Please note that all values here are machine-learned estimates of the indicated method's results, not actual calculations or measurements. Some random noise has been added.

The ML-estimated HSE06 data give the pair stabilization energy (energy saved by combining two neutral defects into a neutral complex) for a single vanadium adatom adjacent to Cl substituting for S in monolayer MoS2 as 2.35 eV.
ML-estimated HSE06 puts the binding energy (positive if they attract) (between neutral defects) for a Ba_Mg-Hf_Mg pair in cubic MgO (No. 225) at about 0.28 eV.
The binding energy (positive if they attract) (between neutral defects) obtained with ML-estimated HSE06 for the C–Ag complex (C<sub>Sb</sub>–Ag<sub>i</sub>) in GaSb is 0.58 eV.
For a system consisting of interstitial H complexed with substitutional Si on the O site in rutile (TiO2), the ML-estimated HSE06 E_bind for neutral defects (positive = bound) is 1.18 eV.
Next is As at a site normally held by S in the first coordination shell of substitutional Pd on the W site in monolayer WS2 (remark: all defects neutral), where ML-estimated HSE06 puts the defect-defect binding energy at 1.3 eV.
ML-estimated HSE06 puts the binding energy E_b (neutral pair from neutral constituents, energy released on pairing) for a pair made of a Ti self-interstitial and interstitial W in rutile titanium dioxide (P4_2/mnm) at -0.77 eV.
If you need the association energy (positive means attraction) for neutral defects for an O atom occupying a S lattice site complexed with a P atom occupying a S lattice site in 2H-moly disulfide, ML-estimated HSE06 gives 0.1 eV.
ML-estimated HSE06 | an Au dopant on a Be site paired with a Ge dopant on a Be site (Au_Be–Ge_Be) in bromellite (BeO) | pairing energy (positive if bound) for neutral pair from neutral constituents | 6.8 eV
Within the ML-estimated HSE06 approximation, the complex binding energy (positive = bound) for neutral defects for a N–N defect pair (N_O–N_i) in cuprite red copper oxide takes the value 0.64 eV.
